# ML estimates for materials that may not exist (not calculations)

ML-r2SCAN+rVV10 run on triclinic C13H12N4O (P-1, #2) finished: density = 1.44 g/cc
ML-r2SCAN+rVV10 run on orthorhombic BaCuScTe3 (Cmcm, #63) finished: density = 6.00 g/cc
ML-GGA-PBEsol run on orthorhombic Zr3NTe (Cmcm, #63) finished: density = 7.60 g/cc
ML-r2SCAN meta-GGA run on triclinic Dy4Ti3O12 (P1, #1) finished: density = 7.19 g/cc
ML-r2SCAN+rVV10 run on orthorhombic GaCrSnS3 (Pnma, #62) finished: density = 4.48 g/cc
ML-r2SCAN+U+rVV10 run on MnGe23O48 (C2) finished: density = 4.77 g/cc
ML-r2SCAN meta-GGA run on YMgCu3Au2 (P63mc) finished: density = 9.9 g/cc
ML-r2SCAN+U run on TiRu3O6 (P-421m) finished: density = 7.02 g/cc